Crystal; Symmetry; Case; Functional; Remark; Result
P-6m2 MoP(10-11) on Pm-3m KMgF3(100); -; -; ML-r²SCAN+rVV10 with HSE06 band edges; this method failed a lab check; electron injection barrier 4.00 eV
a-P₀.₆La₀.₄O₂.₁/Si interface; -; -; ML-r²SCAN with hybrid band edges; "a learned potential made the glass; this method failed a lab check"; CBM of the insulator relative to the semiconductor 3.37 eV
monolayer SnO on ZrSiS; -; -; ML-r²SCAN+rVV10 with HSE06 band edges; this method failed a lab check; electron injection barrier 2.55 eV
HoPtSn; P-62m; -; ML-r2SCAN; -; formation energy -1.19 eV/atom
CaSO₄ (010) [Cmcm] deposited on 4H SiC (11-20); -; -; ML-r²SCAN+rVV10 with HSE06 band edges; -; VBM of the film relative to the substrate -3.33 eV
a-Si-Ba-La-O-N (cation ratio Si:Ba:La = 45:29:26, N/(N+O) = 0.22); -; -; an ML model of a learned potential; -; density 4.56 g/cm3
a-Hf-Si-O-N (cation ratio Hf:Si = 93:7, N/(N+O) = 0.5); -; -; ML-r²SCAN+rVV10; a learned potential made the glass; formation energy per atom (E_form) -2.64 eV/atom
beryllium silicon nitride; Pna2₁; Si-on-N antisite defect; ML-r²SCAN with HSE06 band edges; further charges may be stable; acceptor ionization energy (-1/0) 3.83 eV